{"formula": "trigonal BaMg2As2(0001) on top of rhombohedral Sb2Te2Se(0001)", "xc": "ML-r²SCAN+rVV10", "remark": "this method failed a lab check", "interface separation energy [J/m2]": 0.42}